Estimates, from a fitted model

# ML-estimated bulk modulus [GPa]; ML-estimated highest phonon frequency [THz]
Mn2InCO2 = 110 24.2
Li4CdAu2N4 = 71 23.1
Pr(YSn)6 = 66 5.92
Ba2MnO4 = 90 19.1
KCaMg2F7 = 69 17.4
Al6P = 80 12.4
CrCoC2 = 250 27.2
Tl2Se3 (dithallium triselenide) = 22 6.62
LiCaH3 = 43 33.5
MgZr4As5 (I4/m) = 110 8.79
Mn(CeS2)2 = 68 9.91
Ca3H2Ge3O6 = 51 57.1
YAl7O12 = 220 26.2
Tl9TbSe6 = 28 5.11
NaCaMn2F7 = 69 15.3
BaCe4 = 16 3.82
Mg3Ga4B2H24 = 16 72.1
AsHO2 = 19 59.5
CsF0.95I0.05 = 24 4.69
Ca9SnGe2CO17 = 90 33.3
NaMnBO3 = 90 38.2
RePd2 = 250 6.52
FeCu3Se4 = 48 7.59
Rb6Pr2AlCr2Sb9 = 25 9.23
KSr2Pt3 = 73 5.44
MgH (magnesium monohydride) = 43 27.9
Cr4Br3PbO7 = 68 21.9
EuSi3 = 78 12.1
LaCo4P12 = 150 14.3
CsYb4MnC3S9 = 50 25.6
Cr2MnC = 200 18.4
ZnF2C4N4 = 16 69.5